Estimates, from a fitted model

# ML-estimated band-gap energy [eV]; ML-estimated Debye temperature Θ_D [K]; ML-estimated thermal conductivity [W m⁻¹ K⁻¹]; ML-estimated bulk modulus [GPa]
Tl2Sb4S7 = 1.67 166 0.86 22.4
K3Mg2SbO6 = 4.63 475 2.61 88
Al0.33Ga0.67N = 4.10 695 32.7 203
Sr7Al3O9F5 = 6.06 465 2.46 106
Rb2CaP2O7 = 7.25 379 1.42 48.7
La2CN2O2 (P-3m1, trigonal) = 4.36 285 4.42 104
Rb0.3Cs0.7PbI3 = 1.92 101 0.239 11.6
Cs2Tl6In6S10Te3 = 1.98 145 0.451 23.1
EuHgTiSe4 (Ama2) = 1.55 171 0.60 38.6
CeErTe3 = 0.67 185 0.78 53
Rb4Ag9(InS3)4 = 2.08 180 0.402 33.1
LiCd0.9Zn0.1AlS3 = 3.86 314 2.56 52
Cs0.4K2.6SmAs2S8 = 2.27 196 0.86 18.4
Mg2SnSiAs3.92Sb0.08 = 1.52 292 4.00 62
Mg2Ge0.8Sn0.2 (Fm-3m, cubic) = 0.55 450 3.84 52
Sr1.97Ba0.03TiO4 = 3.48 507 2.54 135